{"compound": "Na₈Sr₂AlPd₂W", "space_group": "Cm, no. 8", "method": "ML-r2SCAN meta-GGA", "intraband plasma frequency [eV]": 2.70}
{"compound": "V₉Cu₄Sn₆Mo₂P₃O₄₈", "space_group": "Imm2, no. 44", "method": "ML-HSE06 hybrid DFT", "estimated Eg [eV]": 1.91}